Estimated by a model fitted to DFT

Compound & Space group & Case & Functional & Migration barrier [eV] \\
\hline
Ga2O3 & C2/m & Sb migration by the vacancy mechanism, β-phase, on Ga's site, paired with a vacancy of Ga, charge -1 & ML-predicted DFT-HSE06 & 3.1 \\
rock-salt CTa & - & Pt–vacancy pair moving on the C sublattice & ML-DFT-r2SCAN & 3.92 \\
GaP & F-43m & As migration by the interstitial mechanism, zinc-blende, charge +1 & estimated DFT-r2SCAN & 0.61 \\
TiSi2 & Fddd & Pt migration by the vacancy mechanism, C54, on Si's site, paired with a vacancy of Si & ML-predicted DFT-r2SCAN & 1.37 \\
CdTe & - & Pd$_{i}$ diffusion, q=+1 & ML-DFT-r2SCAN & 0.31 \\
Si & - & C$_{i}$ diffusion, q=-2 & ML-predicted DFT-r2SCAN & 0.64 \\
OZn & - & Ge$_{i}$ diffusion, q=0 & surrogate DFT-HSE06 & 0.86 \\
α-quartz O$_{2}$Si & - & I$_{i}$ diffusion, q=+1 & ML-predicted DFT-r2SCAN & 0.62 \\
tetragonal OSn & - & S–vacancy pair moving on the O sublattice, q=0 & estimated DFT-r2SCAN & 2.51 \\
3C-CSi & - & vanadium–vacancy pair moving on the C sublattice, q=0 & ML-estimated DFT-r2SCAN & 4.36 \\
rhombohedral FOY & - & C$_{i}$ diffusion, q=+2 & ML-DFT-HSE06 & 1.35 \\
SeZn & - & Ta–vacancy pair moving on the Zn sublattice, q=-2 & ML-estimated DFT-r2SCAN & 1.66 \\
InP & F-43m & Zr migration by the interstitial mechanism, zinc-blende, charge +2 & surrogate DFT-HSE06 & 1.56 \\
Ge & Fd-3m & Ta migration by the vacancy mechanism, diamond-cubic, on Ge's site, paired with a vacancy of Ge, charge +2 & ML-predicted DFT-r2SCAN & 1.5 \\
corundum Al$_{2}$O$_{3}$ & - & Sb$_{i}$ diffusion, q=+1 & ML-DFT-r2SCAN & 2.12 \\
polar orthorhombic HfO$_{2}$ & - & In$_{i}$ diffusion, q=+3 & surrogate DFT-r2SCAN & 2.11 \\
AlN & P63mc & He migration by the interstitial mechanism, wurtzite, charge +2 & ML-predicted DFT-r2SCAN & 1.58 \\
diamond-cubic C & - & Zr–vacancy pair moving on the C sublattice, q=-1 & surrogate DFT-HSE06 & 8.83 \\
rutile O$_{2}$Ti & - & Lu–vacancy pair moving on the Ti sublattice, q=-5 & estimated DFT-r2SCAN & 2.1 \\
LaAlO3 & R-3c & N migration by the interstitial mechanism, rhombohedral, charge -1 & ML-DFT-r2SCAN & 1.32 \\
zinc-blende AsB & - & Mn$_{i}$ diffusion, q=0 & ML-estimated DFT-HSE06 & 1.9 \\
wurtzite BeO & - & Ge$_{i}$ diffusion, q=+4 & ML-DFT-r2SCAN & 2.93 \\
rutile O$_{2}$Sn & - & C$_{i}$ diffusion, q=+2 & estimated DFT-HSE06 & 1.24 \\
zinc-blende SZn & - & Ge–vacancy pair moving on the Zn sublattice, q=0 & ML-DFT-HSE06 & 1.86 \\
β-N$_{4}$Si$_{3}$ & - & B$_{i}$ diffusion, q=+3 & ML-estimated DFT-r2SCAN & 0.59 \\
AlAs & - & Br–vacancy pair moving on the As sublattice, q=-2 & surrogate DFT-r2SCAN & 2.78 \\
zircon-type O$_{4}$SiZr & - & Ge$_{i}$ diffusion, q=0 & estimated DFT-r2SCAN & 0.44 \\
GeO2 & P42/mnm & B migration by the interstitial mechanism, rutile, charge +3 & estimated DFT-HSE06 & 1.05 \\
BN & P63/mmc & Cu migration by the interstitial mechanism, hexagonal, charge -1 & ML-DFT-r2SCAN & 0.11 \\
ZrO2 & P21/c & Ga migration by the interstitial mechanism, monoclinic, charge -1 & ML-estimated DFT-r2SCAN & 2.19 \\
ordered zinc-blende As$_{2}$GaIn & - & Pt$_{i}$ diffusion, q=+2 & ML-DFT-r2SCAN & 0.79 \\
Rh & - & Nb–vacancy pair moving on the Rh sublattice & surrogate DFT-r2SCAN & 1.8 \\